These calculated values have been blurred a little, so none is exact.

According to approximate HSE06, the complex binding energy for neutral pair from neutral constituents (energy released on pairing) for the Li_Ga–Be_i center in wurtzite gallium(III) nitride (remark: Li_Ga–Be_i(0) can rearrange into a lower defect; Li_Ga–Be_i(0) is lower with its parts further apart; Li_Ga–Be_i can rearrange into a lower defect) equals about 8.4 eV.
The approximate HSE06 functional places the complex binding energy for neutral pair from neutral constituents (energy released on pairing) for Si on As's site next to Zn on Ga's site in zinc-blende GaAs (F-43m) at 0.48 eV.
Entry for the Au_Si–P_Si center in diamond cubic elemental silicon: approximate HSE06 complex binding energy for neutral pair from neutral constituents (energy released on pairing) = 1.61 eV.
The approximate HSE06 result for the complex binding energy for neutral pair from neutral constituents (energy released on pairing) of the Ga_Zn–N_O center in indium gallium zinc oxide (P2/m, no. 10, ordered alloy phase) is about 1.4 eV.
Within the approximate HSE06 approximation, the complex binding energy for neutral pair from neutral constituents (energy released on pairing) for the P_S–Re_Mo center in molybdenite (molybdenum(IV) sulfide) (P63/mmc, no. 194) (remark: the donor level of Re_Mo is probably too deep) takes the value 2.00 eV.
For C on O's site next to Cl on O's site in monoclinic ZrO2 (P21/c) (remark: a level of C_O–Cl_O may be missing), the approximate HSE06 complex binding energy for neutral pair from neutral constituents (energy released on pairing) is 1.92 eV.
[approximate HSE06] The complex binding energy for neutral pair from neutral constituents (energy released on pairing) for the Li_Be–H_i center in bromellite (beryllia) is 6.64 eV.
In the approximate HSE06 description of the Sc_Ce–V_O center in ceria (cerium(IV) oxide) (remark: a lower state of Sc_Ce–v_O(0) may be missing; a lower state of v_O(0) may be missing), the complex binding energy for neutral pair from neutral constituents (energy released on pairing) is about 2.6 eV.
Evaluating the complex binding energy for neutral pair from neutral constituents (energy released on pairing) for C on S's site next to C on S's site in 2H-WS2 (P63/mmc) with approximate HSE06 gives about 1.03 eV.
Entry for the C_B–Mg_B center in hexagonal boron nitride: approximate HSE06 complex binding energy for neutral pair from neutral constituents (energy released on pairing) = 3.5 eV.
If approximate HSE06 is used for the Sn_Hf–Zr_Hf center in monoclinic hafnium dioxide (P21/c, no. 14), the resulting complex binding energy for neutral pair from neutral constituents (energy released on pairing) is about 0.10 eV.
The approximate HSE06 complex binding energy for neutral pair from neutral constituents (energy released on pairing) for the As_Si–C_Si center in 4H-carborundum (P63mc, no. 186) is 0.3 eV.
Approximate HSE06 puts the complex binding energy for neutral pair from neutral constituents (energy released on pairing) for the Ga_Mg–Na_Mg center in periclase (magnesia) at 5.80 eV.
If approximate HSE06 is used for the Be_In–Zn_In center in zincblende indium(III) phosphide (F-43m, no. 216) (remark: the host may rearrange around Be_In–Zn_In(0)), the resulting complex binding energy for neutral pair from neutral constituents (energy released on pairing) is -0.09 eV.
The value we adopt for the approximate HSE06 complex binding energy for neutral pair from neutral constituents (energy released on pairing) of the Nb_Hf–O_i center in baddeleyite-type hafnium dioxide is about 0.82 eV.
The predicted complex binding energy for neutral pair from neutral constituents (energy released on pairing) for Be on Ga's site next to Hf on Ga's site in β-Ga2O3 (C2/m), using approximate HSE06, is 3.88 eV.
